ML estimates for materials that may not exist

film of t-ZrO₂ (001) on tetragonal bismuth oxyiodide (001) by ML-r2SCAN+rVV10 with HSE06 band edges -> valence band offset E_v(ZrO₂) − E_v(BiOI) -1.70 eV
tetragonal Zr₂₁V₃Co₄N₁₆ (P4/mmm, No. 123) by ML-DFT-r2SCAN -> predicted VBM–CBM gap 0.00 eV